| formula | method | remark | unrelaxed work of separation [J/m²] |
|---|---|---|---|
| largely disordered Tl₃Ir gate on amorphous zirconia | ML-r2SCAN meta-GGA | a learned potential made the glass | 0.50 |
| Ag₃Ru gate on amorphous hafnium oxide | ML-r2SCAN meta-GGA | a learned potential made the glass | 0.60 |